Surrogate-model predictions

m-ZrO2, nearest-neighbor pair of interstitial nitrogen and scandium substituting for zirconium by surrogate HSE06 (remark: shallow levels aren't counted) => transition level for 0/-2 relative to the VBM 2.85 eV
silicon, F_i-H_i pair by estimated HSE06 => neutral complex dissociation energy 2.07 eV
polar orthorhombic HfO2, nearest-neighbor pair of an extra, interstitial Ni atom and an In atom occupying a Hf site by estimated HSE06 => binding energy (positive if they attract) (In_Hf(-1) + Ni_i(+3) → In_Hf–Ni_i(+2)) 0.94 eV
wurtzite ZnO (space group P63mc), Li_Zn-Co_i complex by ML-predicted HSE06 => pair binding energy for a Fermi level at the valence band's top 2.23 eV
wurtzite AlN (space group P63mc), B_Al-Re_Al pair by ML-estimated HSE06 => binding energy for all-neutral constituents 0.33 eV
cuprite (Cu2O), nearest-neighbour configuration of an extra Li atom between lattice sites and interstitial H by ML-estimated HSE06 (remark: shallow levels aren't counted) => ε(+1/0) referenced to the valence band edge 0.63 eV
ZnS (space group F-43m), interstitial Ag atoms in charge state +2, zinc-blende by ML-r2SCAN => kinetic barrier to long-range diffusion 0.49 eV
4H-SiC (space group P63mc), Lu on Si's site next to vanadium (V, which isn't a vacancy) on Si's site by ML-predicted HSE06 hybrid DFT => E_bind (energy released on pairing) for (Lu_Si–vanadium_Si)[+1] formed from Lu_Si[0] + vanadium_Si[+1] 0.51 eV
θ-Al2O3, complex of sulfur at an oxygen site and an extra, interstitial lithium atom by surrogate HSE06 => pair binding energy (S_O(0) + Li_i(-1) → S_O–Li_i(-1)) 0.54 eV
Ge-I, Co interstitial beside Zn at a Ge site by ML-predicted HSE06 => binding energy (positive if they attract) (between neutral defects) 1.52 eV
wurtzite GaN, single K interstitial as a nearest neighbour of an interstitial Ni atom by estimated HSE06 (remark: shallow levels aren't counted) => ε(+3/+2) − E_V 0.37 eV
zinc-blende CdTe (space group F-43m), beryllium on the cadmium site paired with a tellurium interstitial by estimated HSE06 => binding energy (positive if they attract) (Be_Cd(0) + Te_i(+2) → Be_Cd–Te_i(+2)) 0.36 eV
cubic diamond (C), As_C-Sc_C pair by ML-HSE06 (remark: shallow levels aren't counted) => (+1/0) level measured from the valence band maximum 1.69 eV
crystalline InGaZnO4, with Ga and Zn ordered in rows, first-neighbour pair formed by a single La atom replacing In and the Zr-on-In substitution by ML-HSE06 => energy lowering upon pairing, La_In(0) + Zr_In(+1) → La_In–Zr_In(+1) 0.15 eV
α-quartz SiO2 (space group P3221), N_O substitution beside Al replacing a Si atom by ML-HSE06 (remark: shallow levels aren't counted) => E_C − ε(0/-1) 4.75 eV
WS2 (space group P63/mmc), mobile interstitial Mo in the +2 charge state, bulk 2H by ML-estimated r2SCAN => diffusion barrier 1.27 eV
GeO2, substitutional Mn on the Ge sublattice diffusing with a Ge vacancy [-1], rutile by estimated HSE06 => migration enthalpy 3.2 eV
BN (space group F-43m), one B atom in an interstitial position next to Sn at a site normally held by B by ML-predicted HSE06 => binding energy (positive if they attract) (Fermi level at mid-gap) -0.56 eV
rutile SnO2 (space group P42/mnm), C occupying one O site next to the Cr_i defect by ML-estimated HSE06 (remark: shallow levels aren't counted) => transition level above valence band (+4/+2) 1.44 eV
ZnSe (space group F-43m), interstitial Fe with charge +1, zinc-blende by ML-predicted HSE06 => long-range migration barrier 0.34 eV
zinc-blende SiGe (space group F-43m), boron at a silicon site next to a lithium interstitial, an ordered alloy by ML-HSE06 => energy released by the reaction B_Si(-1) + Li_i(+1) → B_Si–Li_i(0) 0.36 eV
zinc-blende BAs, diffusing Zr interstitials in charge state +4 by ML-predicted r2SCAN => energy barrier for diffusion (excluding formation) 2.72 eV
Hf0.5Zr0.5O2 in hafnia's polar orthorhombic form, with Hf and Zr in alternate (001) planes, nearest-neighbour configuration of Fe occupying one Zr site and N on the O sublattice by ML-predicted HSE06 => binding energy with pair and constituents neutral 1.58 eV
HfSiO4, As interstitial in the +5 charge state, zircon-type by ML-r2SCAN => migration barrier 1.4 eV